Estimates for ideal, clean interfaces

Q: What does estimated r2SCAN+rVV10 give for a Tl(0001) coating on CuAl2-structured Ta2Si(112) (remark: this method has passed no lab check, and failed one on pairs that react)?
A: The ideal work of separation (W_sep) is 1.76 J m-2.

Task: estimate the estimated r2SCAN+rVV10 result for Ni3Se2(10-11) deposited on orthorhombic SrZrO3(010) (remark: this method failed a lab check: work of separation).
Answer: separation work 0.99 J m-2